Machine-learning estimates, not calculations

{"compound": "I41md TaAs(101) on P42/mnm MgSb2O6(001)", "method": "ML-r2SCAN+rVV10", "remark": "this method failed a lab check: work of separation", "work of separation W_sep [J m⁻²]": 2.8}
{"compound": "cubic magnesium oxide (100) covered by tetragonal thorium tetrachloride (101)", "method": "ML-r2SCAN+rVV10", "work of separation W_sep [J m⁻²]": 0.2}
{"compound": "cubic holmium oxide (100) covered by cubic scandium monoselenide (100)", "method": "ML-r2SCAN+rVV10", "remark": "this method failed a lab check: work of separation", "work of separation W_sep [J m⁻²]": 1}
{"compound": "triclinic HZO(001) [baddeleyite (001)] covered by orthorhombic hafnium disilicide (001)", "method": "ML-r2SCAN+rVV10", "remark": "this method failed a lab check: work of separation", "work of separation W_sep [J m⁻²]": 1.7}
{"compound": "tetragonal gold(I) bromide (001) covered by rhombohedral copper aluminum oxide (011̄2)", "method": "ML-r2SCAN+rVV10", "work of separation W_sep [J m⁻²]": 0.3}
{"compound": "tetragonal Sr₄As₂O(101) covered by hexagonal ytterbium disilicide (101̄1)", "method": "ML-r2SCAN+rVV10", "remark": "this method failed a lab check: work of separation", "work of separation W_sep [J m⁻²]": 0.9}
{"compound": "Pnma Ru2Si(001) on Fm-3m Co2MnGa(100)", "method": "ML-r2SCAN+rVV10", "work of separation W_sep [J m⁻²]": 4.6}
{"compound": "P-31m Ta2N(0001) on I-42d CuInTe2(110)", "method": "ML-r2SCAN+rVV10", "remark": "this method failed a lab check: work of separation", "work of separation W_sep [J m⁻²]": 2.6}
{"compound": "cubic PrMg(110) covered by cubic NbRh₃(110)", "method": "ML-r2SCAN+rVV10", "work of separation W_sep [J m⁻²]": 3.9}
{"compound": "4H silicon carbide (0001)A covered by cubic NiMnSb(110)", "method": "ML-r2SCAN+rVV10", "remark": "this method failed a lab check: work of separation", "work of separation W_sep [J m⁻²]": 3.1}
{"compound": "cubic TiW(100) [bcc (100)] covered by cubic PrMg₂(100)", "method": "ML-r2SCAN+rVV10", "work of separation W_sep [J m⁻²]": 2.7}
{"compound": "tetragonal AlInAs₂(001) [zincblende (100)] covered by cubic ScPt₃(100)", "method": "ML-r2SCAN+rVV10", "remark": "this method failed a lab check: work of separation", "work of separation W_sep [J m⁻²]": 2.2}
{"compound": "indium(101) coating on molybdenum diboride (011̄2)", "method": "ML-r2SCAN+rVV10", "remark": "this method has passed no lab check, and failed one on pairs that react", "work of separation W_sep [J m⁻²]": 2.3}
{"compound": "tungsten(100) (Im3̄m) covered by hexagonal molybdenum phosphide (101̄0)", "method": "ML-r2SCAN+rVV10", "work of separation W_sep [J m⁻²]": 5.6}
{"compound": "cubic Ca₃PN(100) covered by cubic niobium(110)", "method": "ML-r2SCAN+rVV10", "remark": "this method failed a lab check: work of separation", "work of separation W_sep [J m⁻²]": 1.8}
{"compound": "cubic sodium bromide (100) covered by cubic iridium(100)", "method": "ML-r2SCAN+rVV10", "remark": "this method failed a lab check: work of separation", "work of separation W_sep [J m⁻²]": 0.5}
{"compound": "tetragonal iridium oxide (100) covered by orthorhombic copper germanide (100)", "method": "ML-r2SCAN+rVV10", "work of separation W_sep [J m⁻²]": 2.2}
{"compound": "cubic lithium zinc nitride (110) covered by monoclinic HZO(001) [ferroelectric hafnia (100)]", "method": "ML-r2SCAN+rVV10", "work of separation W_sep [J m⁻²]": 1.3}
{"compound": "hexagonal boron nitride (0001) covered by cubic lithium(111)", "method": "ML-r2SCAN+rVV10", "remark": "this method failed a lab check: work of separation", "work of separation W_sep [J m⁻²]": 0.3}
{"compound": "Im-3m Na(110) on I4/mmm Ba2ZrO4(001)", "method": "ML-r2SCAN+rVV10", "remark": "this method failed a lab check: work of separation", "work of separation W_sep [J m⁻²]": 0.4}
{"compound": "Pm-3m ErMg(100) on Fd-3m La2Zr2O7(110)", "method": "ML-r2SCAN+rVV10", "remark": "this method failed a lab check: work of separation", "work of separation W_sep [J m⁻²]": 1.4}
{"compound": "tetragonal tantalum dioxide (100) covered by rhombohedral titanium(III) oxide (0001)", "method": "ML-r2SCAN+rVV10", "work of separation W_sep [J m⁻²]": 2}
{"compound": "cubic platinum(111) covered by orthorhombic SrSn(001)", "method": "ML-r2SCAN+rVV10", "work of separation W_sep [J m⁻²]": 2.7}
{"compound": "R3m InSe(0001) on P-3m1 Hf2N2S(0001)", "method": "ML-r2SCAN+rVV10", "work of separation W_sep [J m⁻²]": 0.3}